# Values estimated by a neural network for materials that may not exist (not simulated directly)

We ran ML-r2SCAN, quasi-harmonic to first order on V4Ga2GeW8S27 (P3m1) and found that its mean linear thermal expansion at 300 K by r2SCAN is 8 10⁻⁶/K. We ran ML-r2SCAN+rVV10 on a neutral Se vacancy (VSe) in FeSeS (P21/c) (Se-rich growth conditions) and found that its defect formation energy is 2.8 eV. We ran ML-r2SCAN+rVV10 on a-Sn0.72In0.19Zr0.09O1.905 (remark: a learned potential made the glass) and found that its density is 6.5 g/cm³. We ran ML-r2SCAN on a (10-11) slab of ordered Ba0.5Sr0.5Te (R-3m) and found that its ionization energy is 4.4 eV.